Wherever a method is named below, the value is a machine-learned estimate of what it would give, not a calculation or measurement. Some random noise has been added.

[ML-estimated HSE06 hybrid DFT] The association energy (positive means attraction) for neutral defects for a substitutional platinum impurity at the boron site complexed with a substitutional fluorine impurity at the nitrogen site in h-BN is 5.93 eV.
Using ML-estimated r2SCAN meta-GGA, we find that the segregation energy (dopant energy at the best interface site minus that inside the semiconductor) for interstitial C at the plane of contact between CoSi and Si (111) (remark: an idealized interface) is -1.8 eV.
Going by ML-estimated HSE06 hybrid DFT, the binding energy of the added interstitial for the dopant-decorated vacancy Bi4V in diamond-cubic Ge (Fd-3m) after capturing an extra O atom between lattice sites (remark: all defects neutral) should be 0.16 eV.
Going by ML-estimated r2SCAN meta-GGA, the relaxed separation energy per unit area for Au (111) on wolframite-structured MgWO4 (010) with 5.1e14 H atoms per square centimetre between them (remark: not checked against measurements) should be 0.12 J m⁻².
Method: ML-estimated HSE06 hybrid DFT; property: binding energy for neutral pair from neutral constituents (isolated defects minus complex); structure: the Ge-S pair (Ge_Cd–S_Te) in cadmium(II) telluride; value: about 0.8 eV.
If you need the binding energy (positive if they attract) (between neutral defects) for a Mo–Cr defect pair (Mo_{Zn}–Cr_{i}) in wurtzite zinc monoxide (P6_3mc, no. 186), ML-estimated HSE06 hybrid DFT gives 1.9 eV.
What does ML-estimated HSE06 hybrid DFT give for the E_bind for neutral pair from neutral constituents (positive = bound) of Mg on Ge's site next to Mg on Ge's site in diamond-cubic Ge (Fd-3m)? 1.1 eV.
Property: binding energy (positive if they attract) (between neutral defects); system: the Pd–Na complex (Pd_i–Na_Zn) in zinc blende ZnS (F-43m, cubic); ML-estimated HSE06 hybrid DFT value: 3.0 eV.
In the ML-estimated r2SCAN+rVV10 description of the TiN (001)/ZrO2 (100) (polar orthorhombic hafnia type) interface with 0.38 ML of N (remark: this method failed a lab check: a work of adhesion's change between two substrates), the relaxed separation energy per unit area is about 1.71 J m⁻².
Density functional theory with ML-estimated HSE06 hybrid DFT puts the binding energy (neutral pair from neutral constituents, > 0 is attractive) for the Ta_{Sn}–Hf_{Sn} complex in α-tin(II) oxide at -0.32 eV.
The ML-estimated HSE06 hybrid DFT prediction for the E_bind for neutral defects (positive if bound) of a complex of a chromium interstitial and a sulfur substitutional on oxygen in MgO (Fm-3m) is 0.9 eV.
For the work of adhesion (energy per area to part the interface into relaxed surfaces, leaving the impurity where the energy is lower) for the interface between Cu (111) and Ti-terminated aluminium diboride-structured TiB2 (0001) containing 5.6 Cl atoms per square nanometre (remark: this method has passed no lab check, and failed one on pairs that react), the ML-estimated r2SCAN+rVV10 value is 0.3 J m⁻².
